ML-RPBE gives Ba4PdPt(10-1) (No. 15) a ΔE_H (RPBE) of -0.37 eV.
ML-r2SCAN meta-GGA gives the a-SiO2/a-HfO2 interface with Sn–W oxide interlayer (cation ratio 75:25) (remark: a learned potential made the glass; this method failed a lab check; the HfO2 is largely crystalline) a change in threshold voltage of -0.129 V.
ML-HSE06+SOC gives the CdTe/Hg0.375Cd0.625Se0.5625Te0.4375 heterojunction on CdS0.3125Te0.6875(001) (remark: this method failed a lab check) a conduction band offset ΔEc (positive if lower in the first layer) of -0.87 eV.
ML-r2SCAN+rVV10 predicts that amorphous P71Ba17Bi12 oxide (remark: a learned potential made the glass) has a Young's modulus (Y) of 42.5 GPa.
ML-r2SCAN meta-GGA gives the (110) surface of Mg6AsPo5 (C2/m) an E_vac − EF of 4.70 eV.
ML-r2SCAN+rVV10 gives a film of K(110) on TiO2-terminated SrTiO3(001) (cubic perovskite type) (remark: this method failed a lab check) a work of separation of 1.11 J/m^2.
ML-r2SCAN meta-GGA predicts that Hf2Zn2Al (Cmmm) has an enthalpy of formation of -0.33 eV/atom.
ML-r2SCAN meta-GGA predicts that Y5Pd19Ga12 (No. 189) has a predicted Eg of 0.00 eV.
ML-r2SCAN meta-GGA predicts that Rb2Se2O7 (No. 1) has a static dielectric constant κ of 5.71.
ML-r2SCAN meta-GGA gives Sr2TaN3(010) (No. 63) an ionization potential (IP) of 2.47 eV.
ML-r2SCAN+rVV10 with HSE06 band edges predicts that trigonal Mg3Nb6O11(0001) with a tetragonal SnO2(101) overlayer has a valence band offset ΔEv (positive if lower in the substrate) of -2.90 eV.
ML-r2SCAN+rVV10 predicts that the (100) surface of Sr3CaMg3Si8HgP16 (I-42m) has a γ_surf of 0.95 J/m^2.